Approximate values: calculated results with some random noise added.

Approximate DFT (r2SCAN) | the Zr(Al)–Zn(Al) center in sapphire (alumina) | lowest energy found relative to the nearest pair (charge 0, 3.85 Å apart) | about 0.32 eV
Evaluating the migration barrier (in all three dimensions) for tantalum interstitial migration in zinc-blende gallium phosphide (F4̄3m, net charge 0, unpaired electrons: 1) (remark: The search reached its limit of time before it had tried every likely hop, so a lower path is likelier than usual; If the spin changes on the way, to 3 unpaired electrons, the barrier in r2SCAN could be as low as 1.66 eV; If the spin changes on the way, to 3 unpaired electrons, the barrier in HSE06 could be as low as 1.70 eV) with approximate hybrid DFT (HSE06) gives about 2.05 eV.
Method: approximate hybrid DFT (HSE06); property: transition level above valence band (-3/-4); structure: W on Hf's site next to a vacancy of Hf in HfZrO4 (Pc, an ordered alloy) (remark: W_Hf–v_Hf(-4) may not be converged; W_Hf–v_Hf can rearrange into a lower defect; a level of W_Hf–v_Hf may be missing); value: about 4.74 eV.
The approximate hybrid DFT (HSE06) energy relative to the main interface site (in place of P, in the second atomic layer of InP) for Sb replacing As or P at the interface of In₀.₅Ga₀.₅As grown on InP(001) (areal density 1.43 × 10¹⁴ cm⁻²) is about 0.1 eV.
If approximate DFT (r2SCAN) is used for bismuth occupying Ge or Si lattice sites at the interface of Si₀.₅Ge₀.₅ on (111)-oriented silicon (areal density 1.95 × 10¹⁴ cm⁻²) (remark: the alloy is an ordered stand-in), the resulting partition energy (inside Si0.5Ge0.5 less inside Si) is 0.10 eV.
At the approximate r²SCAN with HSE06 band edges level, the electron barrier for a WIr₃/6H-SiC(0001̄) Schottky contact (remark: this method failed its lab check) is 1.9 eV.
Note on Cl on Te's site next to a vacancy of Cd in zinc-blende CdTe (F-43m): transition level above valence band (+1/-1) with approximate hybrid DFT (HSE06) is about 1.1 eV.
We report the approximate hybrid DFT (HSE06) transition level above valence band (+1/0) for W on Hf's site next to a vacancy of O in monoclinic HfO2 (P21/c) as 3.76 eV.
